These calculated values have been blurred a little, so none is exact.

Approximate HSE migration energy (Em) parallel to [0 0 1] for Cu interstitial migration in zircon-type hafnium silicate (doubly positive, unpaired electrons: 1): 0.58 eV.
Here the 3D migration barrier for Ru interstitial migration in diamond-cubic carbon (net charge 0, unpaired electrons: 2) (remark: If the spin changes on the way, to 0 unpaired electrons, the barrier in r2SCAN could be as low as 4.01 eV; If the spin changes on the way, to 0 unpaired electrons, the barrier in HSE06 could be as low as 3.85 eV) is given by approximate r²SCAN as about 4.5 eV.
Modelling vacancy-mediated Ca diffusion on the Zn sublattice in zinc-blende ZnSe (doubly negative) (remark: The r2SCAN search in 128 sites also met a path whose top is at only about 1.3 eV) with approximate HSE, one finds that the 3D migration barrier is 1.6 eV.
Estimated migration energy (Em) parallel to [0 0 1] for As interstitial migration in orthorhombic disilicon dinitride oxide (singly negative) (approximate r²SCAN): 1.07 eV.
Evaluating the 3D migration barrier for vacancy-mediated Mo diffusion on the Ru sublattice in hcp ruthenium with approximate r²SCAN gives 2.05 eV.
Approximate r²SCAN puts the 3D migration barrier for vacancy-mediated Hf diffusion on the Ga sublattice in zinc-blende gallium arsenide (doubly negative) at 1.56 eV.
Using approximate r²SCAN, we find that the 3D migration barrier for vacancy-mediated Mn diffusion on the Ru sublattice in hcp ruthenium is about 2.28 eV.
We consider B migration by the interstitial mechanism in ZnTe (F-43m, zinc-blende, charge -1), for which the approximate HSE 3D migration barrier is 0.6 eV.
With approximate HSE, the migration energy (Em) parallel to [0 0 1] for Ca interstitial migration in α-quartz germania (doubly positive) is about 0.14 eV.
The table lists the approximate HSE 3D migration barrier for Sn interstitial migration in garnet YAG (doubly positive) as about 0.50 eV.
Applied to Hf interstitial migration in ordered crystalline IGZO (net charge +4) (remark: In r2SCAN a form with the displaced host atom further from the guest, or the host further rearranged, lies up to 0.9 eV below the lowest compact form), approximate HSE gives the migration energy (Em) parallel to [0 1 0] as about 1.71 eV.
